Formula & Method & Remark & Work of separation [J m⁻²] \\
\hline
GeSe(100) grown on MoP$_{2}$(010) & ML-r2SCAN+rVV10 & this method failed a lab check & 0.6 \\
Sb$_{2}$Te(0001) grown on HoN(100) & ML-r2SCAN+rVV10 & this method failed a lab check & 0.5 \\
Hf$_{3}$AlN(001) grown on Ti$_{2}$GaC(0001) & ML-r2SCAN+rVV10 & this method failed a lab check & 3.8 \\
Sc$_{3}$InN(111) grown on TbNiSb(110) & ML-r2SCAN+rVV10 & this method failed a lab check & 2.6 \\
Fd-3m Ti2C(111) on Ia-3 Sc2O3(100) & ML-r2SCAN+rVV10 & this method failed a lab check & 2.4 \\
InSb(110) grown on GdScO$_{3}$(001) & ML-r2SCAN+rVV10 & this method failed a lab check & 0.7 \\
PdGa(100) grown on KO(010), coincidence cell 3 & ML-r2SCAN+rVV10 & this method failed a lab check & 0.7 \\
trigonal SiO$_{2}$(10-10) grown on BaS(100), coincidence cell 2 & ML-r2SCAN+rVV10 & this method failed a lab check & 1.6 \\
P42/mnm SnO2(110) on Fd-3m ZnGa2O4(111) & ML-r2SCAN+rVV10 & this method failed a lab check & 1.6 \\
Fm-3m Al(111) on R-3 CaPdF6(01-12) & ML-r2SCAN+rVV10 & this method failed a lab check & 5.5 \\
BeO(10-10) grown on WB$_{2}$(10-12) & ML-r2SCAN+rVV10 & this method failed a lab check & 1.3 \\
TaP(001) grown on tetragonal GeO$_{2}$(100), coincidence cell 2 & ML-r2SCAN+rVV10 & this method failed a lab check & 4.1 \\